Every entry in this file is a machine-learned estimate of what the listed functional would return, not a calculated or measured result. Some random noise has been added.

The value we adopt for the estimated r2SCAN+rVV10 relaxed interfacial work of separation of the TiAl(101)-on-TaN-ended ε-Fe2N-type Ta2N(11-21) interface carrying Cl at 12.7 atoms per nm² (remark: this method has passed no lab check, and failed one on pairs that react) is about 1.65 J/m².
Result for the Sb(0001)/delafossite-type PdCoO2(01-12) interface with C at a coverage of 2.00 ML (remark: not checked against measurements), estimated r2SCAN level, film-substrate work of separation (including relaxation, with the impurity remaining on the surface where it is more stable): 0.06 J/m².
For BaO-ended BaSnO3(001) (cubic perovskite structure) covered first with a sheet density of 4.9e14 Cl atoms per cm² and then with Pd(111) (remark: this method failed a lab check: a work of adhesion's change between two substrates), the estimated r2SCAN+rVV10 relaxed work of separation is 0.33 J/m2.
Based on estimated r2SCAN+rVV10, the film-substrate work of separation (including relaxation, with the impurity remaining on the surface where it is more stable) for the La(111)/Ti-ended aluminium diboride-type TiB2(0001) stack with C at 12.6 atoms per nm² between the layers (remark: this method has passed no lab check, and failed one on pairs that react) is estimated at about 4.15 J/m².
We report the estimated r2SCAN impurity-modified work of separation for the W(110)/rhombohedral perovskite-type LaAlO3(10-14) interface with 6.2 Cl atoms per square nanometre (remark: not checked against measurements) as 0.2 J/m2.
Turning to a film of Mo(110) on LiF(001) (rock salt structure) with an amount of H equivalent to 0.22 ML at the interface (remark: not checked against measurements), the estimated r2SCAN work of separation after relaxation amounts to 0.26 J/m².
With estimated r2SCAN+rVV10, the relaxed work of separation for the Rh(111)/Ti-ended 312 MAX-type Ti3SiC2(0001) interface after the addition of an amount of N equivalent to 0.22 ML (remark: this method has passed no lab check, and failed one on pairs that react) is 4.36 J/m2.
For a film of Mo(110) on Si-ended FeSi-type CoSi(111) with Zr at 0.57 monolayer coverage at the interface (remark: not checked against measurements), estimated r2SCAN gives the relaxed work of adhesion as about 3.89 J/m².
When Fe(110) bonded to NiGe(011) (MnP structure) with C at an areal density of 4.7 nm^-2 in between (remark: this method has passed no lab check, and failed one on pairs that react) is treated with estimated r2SCAN+rVV10, the work of separation (relaxed, with the impurity staying on whichever surface gives the lower energy) is 2.8 J/m2.
For a system consisting of Cu(001) on MgF2(110) (rutile structure) with 1.3e15 atoms/cm² of Cl where the two meet (remark: this method failed a lab check: a work of adhesion's change between two substrates), the estimated r2SCAN+rVV10 work of adhesion (energy per area to part the interface into relaxed surfaces, leaving the impurity where the energy is lower) is about 0.5 J/m².
The estimated r2SCAN number for the relaxed film-substrate work of separation of the Cd(0001)/HfO2(110) (polar orthorhombic hafnia structure) boundary decorated with C at 3/4 monolayer coverage (remark: not checked against measurements) is about 0.64 J/m².
Applied to an interface holding 1.0e15 B atoms per square centimetre between Ag(001) and Ta-ended ε-TaN-type TaN(0001) (remark: not checked against measurements), estimated r2SCAN gives the relaxed separation work (lower of the values for leaving the impurity on the film or on the substrate) as 2.0 J/m2.
Estimated r2SCAN relaxed interfacial work of separation for the Au(111)/baddeleyite-type ZrO2(001) interface after the addition of 0.20 ML of C (remark: not checked against measurements): about 0.7 J/m2.
Turning to Pt(111) on SrMoO4(001) (scheelite structure) with S at 0.15 monolayer coverage between them (remark: not checked against measurements), the estimated r2SCAN impurity-modified work of separation amounts to about 0.1 J/m2.
The estimated r2SCAN+rVV10 functional places the work of adhesion (energy per area to part the interface into relaxed surfaces, leaving the impurity where the energy is lower) for In2O3(110) (bixbyite structure) coated with AgMg(110), with S impurities at 7.6e14 cm⁻² at the boundary (remark: this method failed a lab check: a work of adhesion's change between two substrates) at 1.71 J/m².
Checked the estimated r2SCAN+rVV10 impurity-modified work of separation for Sn(100) on NbC(001) (rock salt structure) with 8.2e14 atoms/cm² of O between them (remark: this method has passed no lab check, and failed one on pairs that react) and got 0.90 J/m2.
